Surrogate-model predictions

formula & symmetry & system & method & result \\
\hline
monoclinic HfO2 & P21/c & Ta on Hf's site next to interstitial Cu & surrogate HSE06 & association energy ((Ta_Hf–Cu_i)^2- formed from Ta_Hf^- + Cu_i^-, positive means attraction) 0.28 eV \\
theta-Al2O3 & C2/m & C on Al's site next to S on O's site & ML-estimated HSE06 & association energy (Fermi level in the middle of the gap, positive means attraction) 1.58 eV \\